Estimates, from a fitted model

For each compound: ML-estimated thermal conductivity k [W/m·K]; ML-estimated ΔH_f [eV/atom]; ML-estimated Debye temperature [K]; ML-estimated melting point [K]
K2O6TeZr: 6.4 -2.36 595 1942
NaInCr4Se8: 1.85 -0.78 236 1367
CuCr1.28Sn0.72S4: 1.35 -0.71 310 1285
AuBiSCl2: 0.66 -0.58 146 753
HfSbNi: 11.0 -0.67 284 1785
Ibam Na2Hg3Se4: 0.482 -0.57 148 925
Bi10Pb2Se9S8: 0.69 -0.36 179 1002
Pnma NaTeTl: 0.51 -0.61 128 828
K3LuCdW2O10: 1.39 -2.48 307 1453
NdNi4P12: 7.9 -0.52 532 1380
Mg0.873Cu0.097Ga1.98O4: 8.7 -2.47 612 2008
CuCo0.4Sn1.6S4: 1.07 -0.52 288 1060
Mn1.7Cd0.3SiSe4: 1.39 -0.72 219 1259
CuCr0.85Sn1.15S4: 1.26 -0.63 300 1172
LiScCu9As6O26: 2.75 -1.42 405 1280
Sc2Ta11P8: 15.2 -0.95 387 2581
CaCd2Bi2: 1.30 -0.39 156 847
Bi1.96Hg0.04Se3: 1.05 -0.29 175 985
Li2BiLuF8: 1.32 -3.25 326 1056
AgIn2SbSe2: 1.11 -0.36 181 992
Ca1.004Ni0.982Fe0.011Mn0.003Pb0Si2O6: 5.1 -2.91 630 1748
Zr6SP2: 6.2 -1.27 343 2308
LaPSe2O: 1.67 -1.84 217 1177
EuTaO4: 4.46 -3.44 401 2200